Surrogate-model predictions

We ran surrogate hybrid DFT (HSE06) on Sr_In-Sr_Zn in InGaZnO4 (P2/m) (an ordered alloy) (remark: shallow levels aren't counted) and found that its (1-/0) CTL above the VBM is 0.59 eV. When Ag_Si-N_i in diamond cubic Si is calculated with surrogate hybrid DFT (HSE06) (remark: shallow levels aren't counted), the (1-/0) CTL above the VBM is 0.78 eV. We ran ML-predicted hybrid DFT (HSE06) on Lu_Ga-Ti_Ga in monoclinic Ga2O3 (remark: shallow levels aren't counted) and found that its (0/1+) CTL above the VBM is 3.59 eV. We ran estimated hybrid DFT (HSE06) on Ga_O-Li_i in low quartz (SiO2) (remark: shallow levels aren't counted) and found that its (2+/3+) CTL above the VBM is 1.33 eV. When Y_La-Cu_i in rhombohedral LaAlO3 (R-3c) is calculated with estimated hybrid DFT (HSE06) (remark: shallow levels aren't counted), the (2+/3+) CTL above the VBM is 0.59 eV. When C_O-Se_O in alpha-Al2O3 is calculated with ML-estimated hybrid DFT (HSE06) (remark: shallow levels aren't counted), the (2+/3+) CTL above the VBM is 1.92 eV. We ran ML-predicted hybrid DFT (HSE06) on Al_C-Y_C in diamond (C) (remark: shallow levels aren't counted) and found that its (1+/2+) CTL above the VBM is 0.21 eV. When Ba_Mg-Zn_Mg in MgO (Fm-3m) is calculated with ML-estimated hybrid DFT (HSE06) (remark: shallow levels aren't counted), the (1-/0) CTL above the VBM is 6.39 eV. When C_O-Sb_In in bixbyite In2O3 (Ia-3) is calculated with ML-hybrid DFT (HSE06) (remark: shallow levels aren't counted), the (4+/6+) CTL above the VBM is 1.47 eV. When a complex of an O vacancy and the vanadium interstitial in hexagonal La2O3 (P-3m1) is calculated with estimated hybrid DFT (HSE06) (remark: shallow levels aren't counted), the (0/1+) CTL above the VBM is 4.18 eV. We ran ML-hybrid DFT (HSE06) on C_Zn-Lu_Zn in zincblende ZnS (F-43m) (remark: shallow levels aren't counted) and found that its (1-/1+) CTL above the VBM is 2.46 eV. When C_N-Zn_Al in wurtzite AlN is calculated with ML-predicted hybrid DFT (HSE06) (remark: shallow levels aren't counted), the (1-/0) CTL above the VBM is 1.46 eV. We ran surrogate hybrid DFT (HSE06) on Mo on Hf's site next to a vacancy of Hf in monoclinic HfO2 (P21/c) (remark: shallow levels aren't counted) and found that its (4-/3-) CTL above the VBM is 4.36 eV. We ran estimated hybrid DFT (HSE06) on Li_i-Ni_i in wurtzite GaN (remark: shallow levels aren't counted) and found that its (2+/3+) CTL above the VBM is 0.32 eV. We ran surrogate hybrid DFT (HSE06) on S on As's site next to interstitial Mn in CuAu-I ordered InGaAs2 (P-4m2) (an ordered alloy) (remark: shallow levels aren't counted) and found that its (0/1+) CTL above the VBM is 0.58 eV. We ran ML-hybrid DFT (HSE06) on Be_Zr-Zn_Hf in HfZrO4 (Pc) (an ordered alloy) (remark: shallow levels aren't counted) and found that its (0/1+) CTL above the VBM is 0.71 eV. When Sn_Ge-Ge_i in diamond-cubic Ge is calculated with estimated hybrid DFT (HSE06) (remark: shallow levels aren't counted), the (0/2+) CTL above the VBM is 0.46 eV. When In_Si-Lu_Si in beta-Si3N4 is calculated with ML-estimated hybrid DFT (HSE06) (remark: shallow levels aren't counted), the (2-/1-) CTL above the VBM is 1.62 eV. We ran ML-predicted hybrid DFT (HSE06) on W_Ga-N_i in zincblende GaAs (remark: shallow levels aren't counted) and found that its (0/1+) CTL above the VBM is 0.67 eV. When Ga_Zn-Fe_i in sphalerite ZnSe is calculated with ML-hybrid DFT (HSE06) (remark: shallow levels aren't counted), the (2+/3+) CTL above the VBM is 0.04 eV. When C_Si-Ga_C in 4H-SiC is calculated with surrogate hybrid DFT (HSE06) (remark: shallow levels aren't counted), the (0/1+) CTL above the VBM is 0.7 eV. We ran ML-hybrid DFT (HSE06) on Si on Zr's site next to interstitial H in monoclinic ZrO2 (P21/c) (remark: shallow levels aren't counted) and found that its (1-/1+) CTL above the VBM is 3.61 eV. We ran ML-estimated hybrid DFT (HSE06) on B on Ge's site next to interstitial Ni in zinc-blende SiGe (F-43m) (an ordered alloy) (remark: shallow levels aren't counted) and found that its (1-/0) CTL above the VBM is 0.41 eV. We ran estimated hybrid DFT (HSE06) on interstitial Be next to interstitial Na in cubic Sc2O3 (Ia-3) (remark: shallow levels aren't counted) and found that its (1+/3+) CTL above the VBM is 4.36 eV.